Source of all values: a machine-learned model estimating the named method's output, not calculations or measurements. Some random noise has been added.

For the best-site segregation energy (interface minus semiconductor interior) of an extra Na atom between lattice sites at the boundary between Ge(111) and a film of TaGe2 (remark: an idealized interface), ML-estimated r2SCAN yields about -0.5 eV.
For the interface segregation energy (lowest-energy interface site minus semiconductor bulk site) of Zr at an interstitial site at the plane of contact between amorphous Ga0.9Al0.1O1.5 and Si(001) (remark: an idealized interface; a learned potential made the glass), ML-estimated r2SCAN yields -2.6 eV.
Evaluating the interface segregation energy (referenced to the dopant inside the semiconductor, negative if the best interface site attracts it) for an interface between Ta5Si3 (relaxed from COD 1528331) and SiGe(001) containing the Ti_i defect (remark: an idealized interface) with ML-estimated r2SCAN gives about -3.1 eV.
Within ML-estimated r2SCAN, the segregation energy per atom (most stable interface position minus a position inside the semiconductor) for a substitutional C atom at the Si(001) face beneath a layer of Ta (bcc) (remark: an idealized interface) comes to about -1.6 eV.
ML-estimated r2SCAN | one Ag atom in an interstitial position at the interface between Zr3Si2 (U3Si2 type) and Ge(110) (remark: an idealized interface) | segregation energy | about -1.78 eV
The dopant segregation energy for the Sn/SiGe(110) heterointerface hosting the Co interstitial (remark: an idealized interface), according to ML-estimated r2SCAN, is about -1.3 eV.
The ML-estimated r2SCAN functional places the best-site segregation energy (interface minus semiconductor interior) for one Pd atom in an interstitial position in the interfacial region of TaNi2/Ge(111) (remark: an idealized interface) at -2.2 eV.
The ML-estimated r2SCAN data give the solute segregation energy (energy with the dopant at its preferred interface site less that with it in the semiconductor) for a substitutional Al atom at the Bi (arsenic type)/Ge(111) interface (remark: an idealized interface) as 0.0 eV.
System: an interstitial S atom in the interfacial region of Zn (hcp)/SiGe(110) (remark: an idealized interface); functional: ML-estimated r2SCAN; interfacial segregation energy: -3.1 eV.
In ML-estimated r2SCAN, the dopant segregation energy associated with the W_i defect at the interface between Nb3Au2 (relaxed from COD 1510447) and SiGe(110) (remark: an idealized interface) is -3.7 eV.
With the ML-estimated r2SCAN functional, the dopant segregation energy (best interface site relative to the semiconductor interior, negative if the interface is preferred) for one Fe atom in an interstitial position at the plane of contact between Co (hcp) and SiGe(110) (remark: an idealized interface) works out to -2.79 eV.
Note that the ML-estimated r2SCAN segregation energy (best interface site versus semiconductor bulk, negative values favour pile-up) for Au at an interstitial site in the interfacial region of amorphous TaYO4/Si(001) (remark: an idealized interface; a learned potential made the glass) is -2.17 eV.
For reference, the ML-estimated r2SCAN segregation energy for the Mo3Si/Ge(110) interface with one Zr atom in an interstitial position (remark: an idealized interface) is -3.1 eV.
Density functional theory with ML-estimated r2SCAN puts the bulk-to-interface transfer energy (dopant energy at the best interface site minus that in the semiconductor) for the SrSi/Si(110) interface with an interstitial Cu atom (remark: an idealized interface) at about -1.52 eV.
According to ML-estimated r2SCAN, the segregation energy (negative when the best interface site is more stable than a site inside the semiconductor) for interstitial Mn where amorphous Ho2Si2O7 meets Si(001) (remark: an idealized interface; a learned potential made the glass) equals -0.02 eV.
